Estimates from a network trained on simulations for possibly hypothetical materials (not first-principles results).

We ran ML-r²SCAN on SiO2/HfO2 (amorphous, oxide dipole layer with Mg/Mo = 50/50) (remark: a learned potential made the glass; this method failed a lab check; the HfO2 is largely crystalline) and found that its gate threshold voltage shift is -0.234 V.
We ran ML-r²SCAN on amorphous SiO2/HfO2 with an oxide layer of 50% Nb and 50% Yb (remark: a learned potential made the glass; this method failed a lab check; the HfO2 is largely crystalline) and found that its gate threshold voltage shift is -0.084 V.
We ran ML-r²SCAN on SiO2/HfO2 (amorphous, oxide dipole layer with Pb/Ta = 75/25) (remark: a learned potential made the glass; this method failed a lab check; the HfO2 is largely crystalline) and found that its gate threshold voltage shift is -0.729 V.
When SiO2/HfO2 (amorphous, oxide dipole layer with Ga/P = 75/25) is calculated with ML-r²SCAN (remark: a learned potential made the glass; this method failed a lab check; the HfO2 is largely crystalline), the gate threshold voltage shift is -0.002 V.
When amorphous SiO2/HfO2 with an oxide layer of 75% Sr and 25% Ce is calculated with ML-r²SCAN (remark: a learned potential made the glass; this method failed a lab check; the HfO2 is largely crystalline), the gate threshold voltage shift is -0.912 V.
We ran ML-r²SCAN on amorphous SiO2/HfO2 with an oxide layer of 50% Ta and 50% Y (remark: a learned potential made the glass; this method failed a lab check; the HfO2 is largely crystalline) and found that its gate threshold voltage shift is -0.194 V.
We ran ML-r²SCAN on SiO2/HfO2 (amorphous, oxide dipole layer with Ge/Rb = 75/25) (remark: a learned potential made the glass; this method failed a lab check; the HfO2 is largely crystalline) and found that its gate threshold voltage shift is -0.700 V.
We ran ML-r²SCAN on SiO2/HfO2 (amorphous, oxide dipole layer with C/Tc = 75/25) (remark: a learned potential made the glass; this method failed a lab check; the HfO2 is largely crystalline) and found that its gate threshold voltage shift is -0.469 V.